We used a machine-learned model to estimate what the named method would give for every value below; these are not calculations or measurements. Some random noise has been added.

We consider Fe at an interstitial site as a nearest neighbour of F on the Ge sublattice in SiGe, for which the ML-predicted HSE06 pair binding energy (neutral charge states, negative if unbound) is 2.9 eV.
Checked the ML-predicted HSE06 neutral-pair binding energy for W on the Si sublattice adjacent to an empty Si lattice site in ZrSiO4 and got about 3.5 eV.
If you need the segregation energy per dopant atom for the Be-on-Si substitution placed at the Ba-on-SiGe(110) interface (remark: an idealized interface), ML-predicted r2SCAN gives -1.2 eV.
If ML-predicted r2SCAN+rVV10 is used for the Pt(111)-on-InTaO4(-111) (wolframite structure) interface carrying a sheet density of 3.5e14 B atoms per cm² (remark: this method failed a lab check: a work of adhesion's change between two substrates), the resulting relaxed work of adhesion is about 1.6 J/m².
Estimated binding energy (separated minus paired, all defects neutral) for the nearest-neighbour pair of P at a site normally held by Ge and the Cl_Ge substitutional defect in Ge (Fd-3m) (ML-predicted HSE06): about 1.1 eV.
ML-predicted HSE06 pair stabilization energy (energy saved by combining two neutral defects into a neutral complex) for a single Al atom replacing Hf immediately neighbouring interstitial Au in HfZrO4: about 3.00 eV.
For the Hf3Si2/Si(001) interface with substitutional N (remark: an idealized interface), the ML-predicted r2SCAN dopant segregation energy (best interface site relative to the semiconductor interior, negative if the interface is preferred) is -4.0 eV.
